# Approximate values from a learned model for materials that may not exist (not first-principles results)

[ML-DFT (r2SCAN)] InRu on amorphous HfSiO4 (remark: a learned potential made the glass; this method failed a lab check): effective work function = 4.2 eV